Within ML-r2SCAN+rVV10, C6H9ClINO (space group #14) is found to have a volume per atom of 11.1 Å³/atom.
Within ML-r2SCAN, NdCo2Fe (space group #155) is found to have a volume per atom of 16.7 Å³/atom.
Ba2Pd4YAs3 (space group #115) was studied in ML-r2SCAN, where its volume per atom equals 22.4 Å³/atom.
Ag2MgGeS4 (space group #166) was studied in ML-r2SCAN+rVV10, where its volume per atom equals 18.8 Å³/atom.
Li2ZnCd2AgH6Br3 (space group #2) was studied in ML-r2SCAN+rVV10, where its volume per atom equals 16.9 Å³/atom.
Cs2K2FeCo3Cl16 (space group P63mc) was studied in ML-r2SCAN+U, where its volume per atom equals 26.9 Å³/atom.
K2Te3 (space group Cmc21) was studied in ML-HSE06, where its volume per atom equals 38.5 Å³/atom.
Pt2Au2HfO5 (space group #164) was studied in ML-r2SCAN, where its volume per atom equals 13.9 Å³/atom.